Estimated by a model fitted to DFT

Within ML-estimated HSE06, the titanium–titanium complex (Ti<sub>Si</sub>–Ti<sub>Si</sub>) in 4H-silicon carbide (#186) is found to have a pair binding energy for Ti<sub>Si</sub><sup>-1</sup> + Ti<sub>Si</sub><sup>0</sup> → (Ti<sub>Si</sub>–Ti<sub>Si</sub>)<sup>-1</sup> (energy cost of separating the pair) of 0.28 eV.

Within ML-estimated HSE06, the iron–cadmium complex (Fe<sub>i</sub>–Cd<sub>Ga</sub>) in hexagonal gallium(III) nitride (remark: shallow levels aren't counted) is found to have an ε(+1/0) − E<sub>v</sub> of 1.49 eV.

Within ML-estimated HSE06, Be on Al's site next to S on O's site in alpha-Al2O3 (R-3c) (remark: shallow levels aren't counted) is found to have an ε(0/−1) − E<sub>v</sub> of 2.43 eV.

Within surrogate HSE06, the zirconium–phosphorus complex (Zr<sub>Si</sub>–P<sub>O</sub>) in α-quartz silicon dioxide (#154) is found to have a pair binding energy for P<sub>O</sub><sup>+1</sup> + Zr<sub>Si</sub><sup>0</sup> → (P<sub>O</sub>–Zr<sub>Si</sub>)<sup>+1</sup> (energy cost of separating the pair) of 0.65 eV.